Estimated by a model fitted to DFT

monoclinic HfO2, Mn replacing a Hf atom paired with a Co atom at an interstitial site | surrogate HSE06 (remark: shallow levels aren't counted) | (+4/+3) level measured from the valence band maximum 0.26 eV
monoclinic ZrO2, complex of calcium replacing a zirconium atom and a lithium atom at an interstitial site | ML-estimated HSE06 (remark: shallow levels aren't counted) | thermodynamic charge transition level (+1/-1) from the valence band 1.08 eV
wurtzite GaN, Ag_Ga-V_Ga pair | ML-estimated HSE06 (remark: shallow levels aren't counted) | ε(0/-1) − E_V 1.52 eV
InGaZnO4 (space group P2/m), Mg on In's site next to W on In's site, an ordered alloy | surrogate HSE06 | neutral complex dissociation energy 2.88 eV
SnO2 (space group P42/mnm), +2 state of the interstitial Sr atom, rutile | ML-HSE06 | activation energy for migration 0.55 eV
diamond, Mg on C's site next to Te on C's site | surrogate HSE06 | energy lowering upon pairing, Mg_C(-2) + Te_C(+1) → Mg_C–Te_C(-1) 3.99 eV
4H-SiC, Mg on Si's site next to interstitial Mn | ML-HSE06 | binding energy of the 0 complex 2.72 eV
Si-I, Sn replacing a Si atom beside Pd substituting for Si | estimated HSE06 | neutral binding energy 0.24 eV
α-Al2O3, Ca on Al's site next to Sc on Al's site | estimated HSE06 (remark: shallow levels aren't counted) | energy of the +1/0 transition above the valence band top 0.67 eV
low quartz (SiO2), Li_Si-C_i complex | estimated HSE06 (remark: shallow levels aren't counted) | transition level above valence band (-3/-5) 7.6 eV
Y2O3 (space group Ia-3), +2 state of the interstitial S atom, bixbyite | estimated r2SCAN | migration barrier 1.66 eV
Ge, Nb substituting Ge and migrating via a Ge vacancy, q = -1, diamond-cubic | ML-predicted HSE06 | migration barrier 1.66 eV